Values estimated by a neural network for possibly hypothetical materials (not calculations):

Q: What does an ML model of a learned potential give for glassy Pu–Ga–Ge–Se (12 at.% Pu, 5 at.% Ga, 16 at.% Ge and 67 at.% Se)?
A: The density is 4.4 g/cm³.

Task: estimate the ML model of a learned potential result for amorphous Al43Si27Y26Ti4 oxide.
Answer: density 3.4 g/cm³

Task: estimate the ML model of a learned potential result for glassy YSiAlLaOx (Y:Si:Al:La = 30:28:23:19).
Answer: density 4.3 g/cm³

Task: estimate the ML model of a learned potential result for glassy Ge–As–Te–Se (14 at.% Ge, 19 at.% As, 39 at.% Te and 28 at.% Se).
Answer: density 4.8 g/cm³

Task: estimate the ML model of a learned potential result for glassy SiMgAlOx (Si:Mg:Al = 48:31:21).
Answer: density 2.6 g/cm³

Q: What does an ML model of a learned potential give for glassy Ga–As–S (11 at.% Ga, 6 at.% As and 83 at.% S)?
A: The density is 2.4 g/cm³.

Q: What does an ML model of a learned potential give for amorphous Si77Mg17La6 oxynitride with 5% N?
A: The density is 2.6 g/cm³.

Task: estimate the ML model of a learned potential result for glassy Ga–Si–Se (11 at.% Ga, 15 at.% Si and 74 at.% Se).
Answer: density 3.7 g/cm³